Surrogate-model predictions

ML-predicted r2SCAN+rVV10 gives the LaZn(111) (Pm-3m)/HoHg(110) (Pm-3m) interface an ideal work of separation (W_sep) of 1.99 J/m².